# Estimates from a network trained on simulations (not calculations)

crystal; symmetry; theory; result
rhombohedral potassium hexafluoroiodate; #148; ML-DFT-HSE06; estimated lowest direct bandgap including spin-orbit interaction 4.95 eV
CrGeTeO6; P42nm; ML-r2SCAN+U; width of the largest phonon bandgap 43 1/cm